ML estimates for known or invented materials (not simulated directly)

Calculations on SrLaBiO4 (I4mm) with ML-r2SCAN+U shifted to the HSE06 gap yield a direct optical absorption coefficient α at λ = 589 nm of 0 per μm.